Machine-learning estimates, not calculations

Task: estimate the estimated r²SCAN+rVV10 result for a Dy(0001)/LiGa(110) stack.
Answer: work of separation W_sep 2.02 J/m^2

Q: What does estimated r²SCAN+rVV10 give for B-terminated MgB2(0001) covered by Mo(110) (remark: this method has passed no lab check, and failed one on pairs that react)?
A: The work of separation W_sep is 6.21 J/m^2.